Estimates for ideal, clean interfaces

ML-r2SCAN+rVV10 predicts that fcc Pt(111) on tetragonal Hf3Ge2(110) has an interfacial work of separation of 5.2 J m⁻².
ML-r2SCAN+rVV10 predicts that hexagonal TaSi2(10-10) on orthorhombic CuTe(001) has an interfacial work of separation of 1.2 J m⁻².
ML-r2SCAN+rVV10 gives cubic SrMg(100) on monoclinic AlNbO4(001) (remark: this method failed a lab check: work of separation) an interfacial work of separation of 1 J m⁻².
ML-r2SCAN+rVV10 predicts that hexagonal VP(10-10) on trigonal IrGe4(0001) has an interfacial work of separation of 2 J m⁻².
ML-r2SCAN+rVV10 predicts that rhombohedral Ni3C(10-14) on cubic HfC(100) has an interfacial work of separation of 3.5 J m⁻².
ML-r2SCAN+rVV10 gives orthorhombic Fe3C(110) on orthorhombic HfTe5(010) an interfacial work of separation of 1.1 J m⁻².
ML-r2SCAN+rVV10 gives Cmcm TaB(010) on I4/mmm WSi2(001) an interfacial work of separation of 5.6 J m⁻².
ML-r2SCAN+rVV10 predicts that P63/mmc WB2(0001) on P-3m1 Ge2As2Te5(0001) (remark: this method failed a lab check: work of separation) has an interfacial work of separation of 2.2 J m⁻².
ML-r2SCAN+rVV10 predicts that orthorhombic Ti3B4(001) on tetragonal BaTiO3(110) (remark: this method failed a lab check: work of separation) has an interfacial work of separation of 2.1 J m⁻².
ML-r2SCAN+rVV10 gives Co(0001) on PdSi(011) (MnP structure) (remark: this method has passed no lab check, and failed one on pairs that react) an interfacial work of separation of 3.3 J m⁻².
ML-r2SCAN+rVV10 predicts that a Pt(001)/Si-ended A15-type Mo3Si(110) stack (remark: this method has passed no lab check, and failed one on pairs that react) has an interfacial work of separation of 4.7 J m⁻².
ML-r2SCAN+rVV10 predicts that Fm-3m Ag(111) on R-3m RbLuO2(10-14) (remark: this method failed a lab check: work of separation) has an interfacial work of separation of 0.6 J m⁻².
ML-r2SCAN+rVV10 gives Fm-3m Mg2Ge(111) on P-3m1 CaMg2As2(0001) an interfacial work of separation of 1.6 J m⁻².
ML-r2SCAN+rVV10 predicts that tetragonal FeNi(001) on tetragonal BaWO4(001) (remark: this method failed a lab check: work of separation) has an interfacial work of separation of 1.1 J m⁻².
ML-r2SCAN+rVV10 gives cubic Co2MnGa(100) on tetragonal Hf3Si2(111) an interfacial work of separation of 4.3 J m⁻².
ML-r2SCAN+rVV10 predicts that orthorhombic ScGe(010) on cubic InP(110) (remark: this method failed a lab check: work of separation) has an interfacial work of separation of 1.5 J m⁻².